Estimates, from a fitted model

For each compound: ML-estimated index of refraction; ML-estimated average atomic volume [Å³ per atom]; ML-estimated melting point [K]; ML-estimated band-gap energy [electron volts]
Ba₄Ge₃S₉Br₂ 2.1 28.6 1300 2.86
Li₁₁SnBi₃O₁₂ 2.0 11.49 1200 3.40
HIO₄ 1.8 12.80 400 3.46
Hf₀.₈₈Y₀.₁₂O₁.₉ 2.1 11.71 2500 5.65
Cs6S2IO8F 1.6 24.3 940 5.65
K₃GeF₆ 1.4 16.86 950 5.85
BeCoH₂O₃ 1.7 8.18 1100 3.64
(NF4)2SiCl6 1.5 19.43 200 4.12
BeGa₂S₄ 2.3 19.17 1400 3.83
CaBr2O6 1.7 15.42 730 5.44
Mg₂.₉₁Fe₀.₀₉P₂O₈ (P2₁/c) 1.5 12.01 1600 5.28
Al₀.₉₉₈Fe₀.₀₀₂HS₂ 2.1 18.61 880 4.18
Tl₃Er(PO₄)₂ 1.9 16.11 1200 4.08
LaN₄H₂ClO₈ 1.7 13.04 550 3.89
ScFe₂As₂F₁₃ 1.5 14.75 690 3.44
Ho3Al5O12 1.8 10.75 2300 6.52
Ca2AlClO3 1.8 13.77 1800 6.11
Bi₂As₃S₉ 3.3 23.7 780 1.60
CaMg(GeO₃)₂ 1.8 11.73 1700 5.44
C4InNaO8 1.6 12.45 830 3.83
Ag₃PSe₃ 2.9 22.8 780 1.99
Cd₃Fe₂Ge₃O₁₂ 2.1 11.75 1500 2.51
ZnSb₂S₄ 3.0 23.7 850 1.79
Mg₃GeO₄F₂ 1.6 10.76 1900 6.71
Sr2Fe0.63Co0.37Te0.89O6 (C2/m) 2.0 12.51 1700 2.67
S₀.₁Se₀.₉ 2.9 27.1 470 1.96
Na3MnC2ClO6 (Fd-3) 1.5 13.56 1000 4.68
Cr(HO)₂ 1.9 8.23 970 2.73
SrH2Cl2O7 1.6 12.91 570 7.63
K₂MoH₄O₆ 1.6 13.49 650 4.34
Cs₃MgI₅ 1.8 47.3 810 4.92
Y₂Ti₃MoS₁₂ 3.2 20.8 1300 1.06